Machine-learning estimates, not calculations

When substitutional phosphorus on the gallium sublattice next to titanium on the indium site in InGaZnO4 [P2/m] (an ordered alloy) is calculated with estimated HSE06 (remark: shallow levels aren't counted), the charge transition level (+3/+1) below the conduction band minimum is 0.34 eV.

We ran ML-predicted HSE06 on a nearest-neighbor pair of Y replacing a Hf atom and Cl at an O site in hafnon (HfSiO4) (remark: shallow levels aren't counted) and found that its 0/-2 charge-state transition energy above the VBM is 6.4 eV.